Machine-learned estimates follow: all values approximate what the named method would give, and none is a calculation or measurement. Some random noise has been added.

In ML-predicted HSE06, the pair binding energy associated with the first-neighbour pair formed by the Cl-on-Ge substitution and a single Hf atom replacing Ge in Ge (remark: all defects neutral) is about 2.61 eV.
For Pt substituting for Ge next to substitutional F on the Ge site in SiGe, ordered as zinc blende (the real alloy is random), the ML-predicted HSE06 pairing energy (isolated neutral defects minus neutral pair, positive if bound) is 1.0 eV.
Going by ML-predicted HSE06, the pair binding energy (neutral charge states, negative if unbound) for SiGe containing Y occupying one Ge site and Ag on the Si sublattice as nearest neighbours should be about 1.79 eV.
The table lists the ML-predicted r2SCAN+rVV10 work of separation after relaxation for Nb(110) on LaOCl(001) (matlockite structure) with Al at 1/4 monolayer coverage where the two meet (remark: this method failed a lab check: a work of adhesion's change between two substrates) as 0.6 J/m2.
Next is one F atom in an interstitial position directly beside one W atom in an interstitial position in ZnTe, where ML-predicted HSE06 puts the pair binding energy (energy of the isolated neutral defects minus that of the neutral pair) at about 1.3 eV.
The work of separation for CuAu(101) in contact with rock salt-type LiF(001) across an interface containing 10.1 atoms of Mn per square nanometre (remark: this method failed a lab check: a work of adhesion's change between two substrates), according to ML-predicted r2SCAN+rVV10, is 0.9 J/m2.
